Estimates, from a fitted model

Each compound, then its ML-estimated ionization energy [eV]
CsEu2Sb 2.47
GeSe0.47O1.53 7.59
CH6NGeBr3 6.24
CsHf3CuS3N3 3.81
HfS0.17Se1.83 6.23
S5V3 6.17
Cu1.6Li0.4SnS3 5.46
PbCON 6.18